Surrogate-model predictions

Compound	Symmetry	System	Method	Remark	Result
CaF2	Fm-3m	migration of interstitial Re, fluorite-type, charge +1	ML-predicted r2SCAN	-	diffusion barrier 1.91 eV
HfZrO4	Pc	complex of Zn on the Hf site and a vacant Zr site, an ordered alloy	estimated HSE06	shallow levels aren't counted	charge transition level (+1/0) below the conduction band minimum 5 eV
beta-Ga2O3	-	Hf atom occupying a Ga site beside Fe at a Ga site	ML-HSE06	-	binding energy (positive if they attract) (Fermi level at mid-gap) 0.06 eV
alpha-BeO	-	extra, interstitial Cu atom beside a Be vacancy	ML-predicted HSE06	-	fixed-charge binding energy for v_Be(-2) + Cu_i(+2) → v_Be–Cu_i(0) 4.62 eV
quartz-type GeO2	-	Si substituting for Ge and the Cr_i defect on neighbouring sites	surrogate HSE06	-	complex binding energy for total charge +1 0.07 eV
monoclinic ZrO2	P21/c	extra Co atom between lattice sites in the first coordination shell of the Sc-on-Zr substitution	surrogate HSE06	-	association energy for Sc_Zr(0) + Co_i(+3) → Sc_Zr–Co_i(+3) 0.55 eV
zinc-blende ZnS	F-43m	first-neighbour pair formed by a single Te atom replacing S and Ti at a site normally held by Zn	ML-predicted HSE06	-	energy released by the reaction Te_S(0) + Ti_Zn(+2) → Te_S–Ti_Zn(+2) 0.2 eV
zinc-blende InP	-	Ag on In's site next to Y on In's site	ML-estimated HSE06	shallow levels aren't counted	transition level below conduction band (0/-1) 1.09 eV
zinc-blende SiGe	F-43m	Ge on Si's site next to vanadium (V, which isn't a vacancy) on Si's site, an ordered alloy	ML-estimated hybrid DFT (HSE06)	shallow levels aren't counted	transition level ε(0/1−) measured from the VBM 0.65 eV
BAs	F-43m	selenium migration by the interstitial mechanism, zinc-blende, charge +2	ML-predicted r2SCAN	-	rate-limiting migration barrier 1.89 eV
C	Fd-3m	P_C-H_i pair	ML-predicted HSE06	-	binding energy (positive if they attract) (P_C(+1) + H_i(-1) → P_C–H_i(0)) 1.49 eV
Si2N2O	Cmc21	Sc occupying one Si site immediately neighbouring substitutional Nb on the Si site	surrogate HSE06	shallow levels aren't counted	transition level above valence band (-1/-2) 4.98 eV
β-Si3N4	-	Al_Si-Zr_Si complex	estimated HSE06	-	binding energy (positive if they attract) (Al_Si(0) + Zr_Si(0) → Al_Si–Zr_Si(0)) 0.07 eV
AlAs	-	substitutional Se on the As sublattice diffusing with a As vacancy, q = -2, zinc-blende	surrogate r2SCAN	-	rate-limiting migration barrier 2.95 eV
α-quartz SiO2	-	Na occupying one Si site immediately neighbouring a single F atom replacing O	ML-HSE06	shallow levels aren't counted	ε(+1/0) above the valence band maximum 1.13 eV
wurtzite AlN	-	1NN complex of one Mo atom in place of a host Al atom with substitutional Li on the Al site	estimated HSE06	shallow levels aren't counted	+2/+1 level, VBM-referenced 0.31 eV
zinc-blende CdTe	-	W on interstitial sites in the +2 charge state	ML-estimated HSE06	-	diffusion barrier 1.08 eV
rhombohedral LaAlO3	-	interstitially diffusing Ge carrying total charge +4	ML-predicted r2SCAN	-	diffusion barrier 1.84 eV
bixbyite In2O3	-	Al_In-Mo_In complex	ML-predicted HSE06	shallow levels aren't counted	+2/+1 level, VBM-referenced 2.43 eV
sapphire (Al2O3)	-	interstitial C next to interstitial Mn	ML-predicted HSE06	-	fixed-charge binding energy (q = -1) 2.69 eV
tetragonal rutile SnO2	-	extra H atom between lattice sites with the Be-on-Sn substitution as its nearest neighbour	ML-estimated HSE06	-	binding energy (attraction positive) for Be_Sn(0) + H_i(+1) → Be_Sn–H_i(+1) 0.97 eV
InGaZnO4	P2/m	Ga on Zn's site next to K on In's site, an ordered alloy	estimated HSE06	shallow levels aren't counted	transition level above valence band (+2/+1) 0.01 eV
bulk 2H-MoS2	-	I on S's site next to Sr on Mo's site	estimated HSE06	-	binding energy for E_F pinned at mid-gap 0.96 eV
ZnO	-	vacancy-assisted Y on Zn sites (with V_Zn) with charge -1, wurtzite	ML-predicted r2SCAN	-	migration barrier 1.25 eV
diamond cubic Si	Fd-3m	vacant Si site with Br substituting for Si as its nearest neighbour	estimated HSE06	-	binding energy of the complex formed via Br_Si(+1) + v_Si(0) → Br_Si–v_Si(+1) 3.24 eV
Sc2O3	Ia-3	Se migration by the interstitial mechanism, bixbyite, charge +4	estimated r2SCAN	-	migration energy 2.09 eV
ZnSe	-	W_Zn bound to a nearest-neighbour Zn vacancy [0], zinc-blende	ML-estimated r2SCAN	-	activation energy for migration 1.92 eV
monoclinic HfO2	-	F at an interstitial site and one N atom in an interstitial position side by side	ML-HSE06	-	binding energy of the neutral pair 2.26 eV
4H-SiC	-	B on C's site next to Mg on C's site	ML-estimated HSE06	-	binding energy of the complex formed via B_C(-1) + Mg_C(+2) → B_C–Mg_C(+1) 1.46 eV
ZrSiO4	-	mobile interstitial Sb carrying total charge +3, zircon-type	surrogate r2SCAN	-	migration enthalpy 0.99 eV
MgO	Fm-3m	In on Mg's site next to interstitial vanadium (V, which isn't a vacancy)	ML-predicted DFT-HSE06	-	pair binding energy ((In$_\text{Mg}$-vanadium$_\text{i}$) (q = +2) from In$_\text{Mg}$ (q = +1) + vanadium$_\text{i}$ (q = +1), energy released on pairing) -0.29 eV
diamond-cubic Ge	Fd-3m	1NN complex of Cu at an interstitial site with Mg on the Ge sublattice	estimated HSE06	-	binding energy with pair and constituents neutral 1.52 eV